compound	method	remark	result
lead iodide (0001) [4H polytype]/tungsten carbide (10-10)	ML-r²SCAN+rVV10	this method failed a lab check	ideal work of separation 0.3 J/m^2
amorphous Sb73Ge8Se19	ML-r²SCAN+rVV10	a learned potential made the glass	density ρ 5.9 g/cm^3